Ce<sub>2.25</sub>Pr<sub>0.75</sub>InC<sub>0.934</sub>N<sub>0.025</sub> — ML-estimated resistivity: 56 μΩ·cm